Learned estimates of DFT results for possibly hypothetical materials

Formula & Symmetry & System & Functional & Remark & Result \\
\hline
magnesium gold oxide MgAu$_2$O$_3$ & P6$_3$22 & - & ML-r²SCAN+rVV10 & - & conduction-band effective mass 0.9 m_e \\
stack with V oxide between amorphous SiO$_2$ and amorphous HfO$_2$ at a coverage of 10.9×10¹⁴ cations/cm² & - & - & ML-r2SCAN & a learned potential made the glass; this method failed a lab check; the HfO2 is largely crystalline & threshold voltage shift ΔV$_{th}$ -0.23 V \\
MoNBr$_2$ & Ama2 & - & ML-r²SCAN+rVV10 & - & estimated E$_{gap}$ 0.7 eV \\
single-layer α-In$_2$Se$_3$ (octahedral In down) contacted by NiTe$_2$ & - & - & ML-r²SCAN+rVV10 & - & work per unit area to rigidly separate the interface 0.3 J/m2 \\
indium tin selenide In$_2$Sn$_2$Se$_5$ & C2/m & - & ML-r²SCAN+rVV10 & - & bulk modulus K 27 GPa \\
Au$_2$VIn intermetallic & Fm-3m & (110) surface & ML-r²SCAN+rVV10 & - & vacuum work function 4.7 eV \\
GaHCl$_2$ & C2/c & - & ML-r²SCAN+rVV10 & - & estimated E$_{gap}$ 5.1 eV \\
scandium carbide Sc$_4$C$_3$ & I-43d & substitutional aluminum impurity at the carbon site & ML-r²SCAN with HSE06 band edges & further charges may be stable & (0/1-) level relative to the valence band maximum 0.2 eV \\
hafnium zirconium nickel antimonide Hf$_2$ZrNi$_4$Sb$_4$ & I-42m & - & ML-r2SCAN & - & shear modulus 70 GPa \\
LaRh(010) contact on InGaO$_3$(11-20) & - & - & ML-r²SCAN+rVV10 with HSE06 band edges & this method failed a lab check & n-type SBH -0.1 eV \\
Zr & Im-3m & dilute Ga solute & ML-r2SCAN & - & enthalpy of solution from the pure element -0.9 eV \\
aluminum tin sulfide Al$_2$SnS$_4$ & R-3m & neutral sulfur vacancy, S-rich & ML-HSE06+D3 & - & E$_{form}$ 2.7 eV \\
BaCo$_3$V$_2$O$_8$(OH)$_2$ & R-3m & - & ML-r²SCAN+U & - & E$_{form}$ -2.0 eV per atom \\
single-layer h-BN contacted by NbC(100) & - & - & ML-r²SCAN+rVV10 with HSE06 band edges & this method failed a lab check & n-type SBH 2.1 eV \\
scandium molybdenum boride ScMo$_2$B$_6$ & R-3m & - & ML-HSE06 & - & estimated E$_{gap}$ 0.0 eV \\
HfTi$_3$Be$_4$Al$_8$N$_{16}$ & I-42m & - & ML-r2SCAN & - & average lattice thermal conductivity κ$_L$ at 300 K without isotope scattering (Boltzmann transport equation, r2SCAN) 40 W/(m K) \\
interface of In$_{0.75}$Al$_{0.25}$As with Al$_{0.75}$Ga$_{0.25}$Sb, pseudomorphic on AlSb(110) & - & - & ML-HSE06 + spin-orbit coupling & this method failed a lab check & valence band offset of In$_{0.75}$Al$_{0.25}$As with respect to Al$_{0.75}$Ga$_{0.25}$Sb -0.3 eV \\
La4CaAl5Sn & P-6m2 & - & ML-r2SCAN & - & shear modulus 35 GPa \\
crystalline W$_3$ZrN$_4$ electrode on ZrO$_2$ & - & - & ML-r2SCAN & a learned potential made the glass; this method failed a lab check & EWF 4.2 eV \\
lithium nickel tin oxide Li$_4$NiSn$_4$O$_{12}$ & P2$_1$ & - & ML-r2SCAN & - & electronic contribution to the dielectric constant 4.8 \\
Zn$_4$SeS$_3$ & P3m1 & - & ML-HSE06 & - & estimated E$_{gap}$ 2.8 eV \\
ZnFe$_2$O(PO$_4$)$_2$ & P2$_1$/c & - & ML-r²SCAN+U & - & E$_{form}$ -2.1 eV per atom \\
Co(0001)/MoSi$_2$(101) interface & - & - & ML-r²SCAN+rVV10 & this method failed a lab check & ideal work of separation (W$_{sep}$) 4.1 J/m2 \\
CsK4In3H20PdRu3 & P312 & - & ML-r2SCAN & - & conduction-band effective mass 1.1 m_e \\
NbC(100) grown on K$_2$Te(110) & - & - & ML-r²SCAN+rVV10 & this method failed a lab check & separation work 0.5 J/m2 \\
Cu$_2$SnSiP$_4$ & I-4 & - & ML-HSE06 & - & estimated E$_{gap}$ 0.0 eV \\
TiAgIn intermetallic & F-43m & migration of the silver vacancy, path: the easiest & ML-HSE06 on a learned potential's paths & - & migration barrier 1.0 eV \\
Gd$_4$Si$_3$Se$_{12}$ & Pc & - & ML-r²SCAN and HSE06 & - & electronic contribution to the dielectric constant 6.8 \\
lithium titanium fluoride LiTiF$_4$ & P4$_2$/nnm & - & ML-r²SCAN+U & - & estimated E$_{gap}$ 2.1 eV \\
single-layer ZrNCl contacted by NbS$_2$ & - & - & ML-r²SCAN+rVV10 & - & work per unit area to rigidly separate the interface 0.2 J/m2 \\
barium rhodium oxide Ba$_2$RhO$_5$ & Pna2$_1$ & - & ML-r2SCAN & - & shear modulus 34 GPa \\
Ta$_4$MnNi$_5$ intermetallic & C2/m & - & ML-r2SCAN & - & E$_{form}$ -0.2 eV per atom \\